The ML-estimated fundamental gap of In0.85La0.15N at room temperature is 1.8 electron volts.

The ML-estimated refractive index n of K4Mn5F18 at room temperature is 1.5.

The ML-estimated second-order elastic constant C11 of Cr0.9Re0.1B2 at room temperature is 564 GPa.

The ML-estimated highest phonon frequency of Cd0.1Zn0.9Se at room temperature is 28.0 meV.

The ML-estimated fundamental gap of Y2Pd2O7 at room temperature is 1.5 electron volts.

The ML-estimated thermal conductivity of LaAsSe3 at room temperature is 0.84 W/(m K).

The ML-estimated bulk modulus B of BaFe4P12 at room temperature is 138 GPa.

The ML-estimated fundamental gap of K6Cu(TeO5)2 at room temperature is 3.3 electron volts.